Predictions of a model fitted to DFT for possibly hypothetical materials:

Calculations on scandium(0001) on Hf-terminated strontium hafnate (010) (orthorhombic perovskite structure) with ML-r²SCAN+rVV10 (remark: this method failed a lab check) yield a work of separation of 2.1 J/m².